Surrogate-model predictions

When substitutional Sc on the Hf sublattice next to Ta replacing a Hf atom in monoclinic HfO2 is calculated with ML-estimated HSE06, the complex binding energy, Sc_Hf(-1) + Ta_Hf(0) → Sc_Hf–Ta_Hf(-1) is 0.06 eV. We ran surrogate HSE06 on a nearest-neighbor pair of an extra, interstitial K atom and substitutional Hf on the Al sublattice in sapphire (Al2O3) and found that its binding energy (positive if they attract) (Hf_Al(-1) + K_i(-1) → Hf_Al–K_i(-2)) is 1.63 eV.